Estimates, from a fitted model

For each compound: ML-estimated highest optical mode frequency [cm⁻¹]; ML-estimated heat of formation [eV/atom]
Rb2RuO3 | 700 -1.5
CrRbBP$_3$O$_{11}$ | 1400 -2.5
MoCsHO$_4$ | 1800 -1.9
K7NbP4 | 380 -0.61
ordered Sn$_{0.5}$Ge$_{0.5}$F$_3$ | 630 -2.5
Sr$_2$Fe$_{0.06}$Ni$_{0.94}$TeO$_6$ | 760 -2.3
TlSb(PSe3)2 | 460 -0.25
TaMnO3 | 710 -2.7
monoclinic Pr$_4$N$_2$O$_3$ [C2/c] | 570 -2.8
B$_4$Sb$_2$O$_9$ | 1400 -2.2
Al0.267Mg0.623B2 | 930 -0.22
SbCaO$_3$ | 700 -2.4
Rb3Sc3TiAs8O28 | 1000 -2.1
thallium rhodium fluoride TlRh$_3$F$_{10}$ | 580 -1.8
cubic neodymium tungsten sodium oxide Nd$_3$W$_2$Na$_3$O$_{12}$ [Ia-3d] | 820 -2.9
Co$_{0.92}$S$_{0.99}$Se$_{0.01}$ | 350 -0.49
K2NaGaF6 | 550 -3.1
Rb2HoBiS4 | 280 -1.4
monoclinic AgNO$_4$ [P2$_1$/c] | 1500 -0.07
BaSe2O5 | 870 -1.7
barium strontium tungsten oxide Ba$_2$SrWO$_6$ | 820 -3.0
AlGa7Sb8 | 320 -0.23
Pd0.33Ru0.67 [Fm-3m] | 240 0.06
cobalt nickel titanium oxide Co$_{0.35}$Ni$_{0.65}$TiO$_3$ | 730 -2.5
tetragonal MnFeSO [P4/nmm] | 540 -1.2
Si$_{0.9}$In$_{0.1}$ | 490 0.01
LiMn0.2Cd0.8H3 | 1500 -0.13
CaO$_6$Sr$_2$Ta | 790 -3.3
Fe$_2$Ba$_3$O$_5$F$_2$ | 640 -2.8
Rb5Sr9B7O21F2 | 1300 -3.0
CsAgSi2 | 610 0.11
strontium copper vanadium oxide SrCu$_2$V$_2$O$_8$ | 940 -2.1